formula & symmetry & theory & remark & highest optical phonon frequency at Γ [cm^-1] \\
\hline
Na$_{2}$CoH$_{5}$ & P4/mmm, No. 123 & ML-r2SCAN meta-GGA & without LO-TO splitting & 1981 \\